Estimated by a model fitted to DFT

{"formula": "TaSi₂(0001) [P6₄22]/SrZn₂As₂(101̄1) [P3̄m1]", "xc": "ML-estimated r²SCAN+rVV10", "remark": "this method failed a lab check: work of separation", "ideal work of separation (W_sep) [J/m^2]": 1.4}
{"formula": "CuAu₃(111) [Pm3̄m]/BiNbO₄(010) [Pnna]", "xc": "ML-estimated r²SCAN+rVV10", "remark": "this method failed a lab check: work of separation", "ideal work of separation (W_sep) [J/m^2]": 0.5}
{"formula": "La(111)/Li-terminated γ-LiAlO2-structured LiAlO₂(101) stack", "xc": "ML-estimated r²SCAN+rVV10", "remark": "this method failed a lab check: a work of adhesion's change between two substrates", "separation work [J/m^2]": 0.9}
{"formula": "Al₅C₃N(0001) [P6₃/mmc]/NaN₃(112̄0) [R3̄m]", "xc": "ML-estimated r²SCAN+rVV10", "ideal work of separation (W_sep) [J/m^2]": 0.4}
{"formula": "ScSb(100) [Fm3̄m]/InTe(100) [Fm3̄m]", "xc": "ML-estimated r²SCAN+rVV10", "ideal work of separation (W_sep) [J/m^2]": 0.6}
{"formula": "Fm-3m Pt(100) on P4/mmm Ba2Nb5O9(001)", "xc": "ML-estimated r²SCAN+rVV10", "ideal work of separation (W_sep) [J/m^2]": 2.2}
{"formula": "Cu₂CdGeSe₄(001) [I4̄2m]/RbN₃(112) [I4/mcm]", "xc": "ML-estimated r²SCAN+rVV10", "ideal work of separation (W_sep) [J/m^2]": 0.4}
{"formula": "SnO(001) [P4/nmm]/RbTmS₂(101̄1) [R3̄m]", "xc": "ML-estimated r²SCAN+rVV10", "ideal work of separation (W_sep) [J/m^2]": 0.3}
{"formula": "ZnAl₂Se₄(001) [I4̄]/BiOCl(001) [P4/nmm]", "xc": "ML-estimated r²SCAN+rVV10", "ideal work of separation (W_sep) [J/m^2]": 0.5}
{"formula": "HoRh(110) [Pm3̄m]/Ir₃Ge₇(110) [Im3̄m]", "xc": "ML-estimated r²SCAN+rVV10", "ideal work of separation (W_sep) [J/m^2]": 2.9}
{"formula": "InGaSb₂(100) [P4̄m2] [zincblende (110)]/Sr₂Si(100) [Pnma]", "xc": "ML-estimated r²SCAN+rVV10", "ideal work of separation (W_sep) [J/m^2]": 1.1}
{"formula": "R-3 ZnSnF6(01-12) on P63mc GaN(11-20)", "xc": "ML-estimated r²SCAN+rVV10", "ideal work of separation (W_sep) [J/m^2]": 1.5}
{"formula": "TmMg(110) [Pm3̄m]/Cu₆Sn₅(001) [C2/c]", "xc": "ML-estimated r²SCAN+rVV10", "ideal work of separation (W_sep) [J/m^2]": 2.7}
{"formula": "YGa₂(101̄1) [P6/mmm]/VNi₃(101) [I4/mmm]", "xc": "ML-estimated r²SCAN+rVV10", "ideal work of separation (W_sep) [J/m^2]": 3.8}
{"formula": "Ga₄GeO₈(001) [C2/m]/Te(101̄0) [P3₁21]", "xc": "ML-estimated r²SCAN+rVV10", "ideal work of separation (W_sep) [J/m^2]": 0.4}
{"formula": "Zr₃AlN(021) [Cmcm]/TiGa₃(001) [I4/mmm]", "xc": "ML-estimated r²SCAN+rVV10", "ideal work of separation (W_sep) [J/m^2]": 3.3}
{"formula": "NbC(100) [Fm3̄m]/Zr₂Ni(110) [I4/mcm]", "xc": "ML-estimated r²SCAN+rVV10", "ideal work of separation (W_sep) [J/m^2]": 3.1}
{"formula": "CoSi₂(111) [Fm3̄m]/Sb₂Te(0001) [P3̄m1]", "xc": "ML-estimated r²SCAN+rVV10", "ideal work of separation (W_sep) [J/m^2]": 0.8}
{"formula": "Nb(110) [Im3̄m]/CaGeN₂(100) [I4̄2d]", "xc": "ML-estimated r²SCAN+rVV10", "remark": "this method failed a lab check: work of separation", "ideal work of separation (W_sep) [J/m^2]": 4.1}
{"formula": "Pm-3m ScRh3(100) on Pnma LaAsTe(001)", "xc": "ML-estimated r²SCAN+rVV10", "remark": "this method failed a lab check: work of separation", "ideal work of separation (W_sep) [J/m^2]": 2.3}
{"formula": "Pm-3m VTc(100) on Fm-3m HfC(100)", "xc": "ML-estimated r²SCAN+rVV10", "ideal work of separation (W_sep) [J/m^2]": 3.9}
{"formula": "FePt(101) [P4/mmm]/Pd(111) [Fm3̄m]", "xc": "ML-estimated r²SCAN+rVV10", "ideal work of separation (W_sep) [J/m^2]": 4.3}
{"formula": "RuO₂(100) [P4₂/mnm]/CuGaSe₂(110) [I4̄2d]", "xc": "ML-estimated r²SCAN+rVV10", "remark": "this method failed a lab check: work of separation", "ideal work of separation (W_sep) [J/m^2]": 0.8}
{"formula": "Ti₅Si₄(001) [P4₁2₁2]/MgTa₂O₆(100) [P4₂/mnm]", "xc": "ML-estimated r²SCAN+rVV10", "remark": "this method failed a lab check: work of separation", "ideal work of separation (W_sep) [J/m^2]": 1.9}